Learned estimates of DFT results for known or invented materials (not simulated directly):

With ML-DFT (r2SCAN), we obtain for CaPd$_{4}$Ga$_{6}$ [P-6m2, hexagonal] a product of resistivity and electron mean free path along the most favourable axis of 9.1 ×10⁻¹⁶ Ω m². Calculations on SrCaCo$_{2}$S$_{4}$O$_{16}$ [P-1, triclinic] with ML-r2SCAN+U yield a ρ of 3.52 g/cm³. With ML-r2SCAN+rVV10, we obtain for Ba$_{3}$Ag$_{4}$Sb$_{4}$ [C2/m, monoclinic] an E$_{coh}$ (SOC) of 3.50 eV/atom. Calculations on Li2CsScBr6 [R3] with ML-r2SCAN+rVV10 yield a volume of 30.2 Å^3/atom. Calculations on Cu$_{5}$SrGe [Cmmm, orthorhombic] with ML-DFT (r2SCAN) yield an ε$_{2}$^inter(1 eV) of 32.3. Calculations on Li$_{4}$La$_{3}$Ag$_{4}$As$_{6}$ [Cm, monoclinic] with ML-DFT (r2SCAN) yield a R at the reflectance dip of 36.2 %. Calculations on Ba$_{2}$Rh [Fm-3m, cubic] with ML-DFT (r2SCAN) yield an ε$_{2}$^inter(1.5 eV) of 15.6. With ML-DFT (r2SCAN), we obtain for Co$_{3}$Sc [Fm-3m, cubic] a ferromagnetic stabilization energy relative to the lowest competing magnetic order of 100 meV per magnetic atom. Calculations on SrMg$_{2}$O$_{3}$ [Immm, orthorhombic] with ML-DFT (r2SCAN) yield a summed IR intensity ΣI_IR of 3413 km/mol. Calculations on RaTiN2 [P4/nmm] with ML-DFT (r2SCAN) yield a hole effective mass including the polaron correction of 1.38 m_e. With ML-DFT (r2SCAN), we obtain for SrMg$_{4}$Pt$_{2}$ [P4$_{2}$/mnm, tetragonal] a luminous transmittance of a 10 nm thick film of 30.9 %. With ML-DD-RSH-CAM, we obtain for a vacant F site in Rb$_{4}$ZrC$_{3}$O$_{8}$F$_{4}$ [R3, rhombohedral] (remark: further charges may be stable) a donor ionization energy (+/0) of 2.98 eV. With ML-r2SCAN shifted to the HSE06 gap, we obtain for MgGaTiN3 [Cc] an absorption threshold for vertical transitions at α = 10 μm⁻¹ of 4.41 eV. With ML-r2SCAN+rVV10 shifted to the HSE06 gap, we obtain for Ga17H12Cl2N2O2Pb [P-1] an absorption threshold for vertical transitions at α = 1 μm⁻¹ of 1.59 eV. Calculations on a neutral O vacancy in VO2 [C2/m] (O-rich) with ML-r2SCAN+U yield a total magnetic moment change ΔM of 2.09 μ_B. With ML-r2SCAN+rVV10, we obtain for Cs3RbB4Pb4Se12 [C2221] a phonon free energy at 600 K of -206 meV atom⁻¹.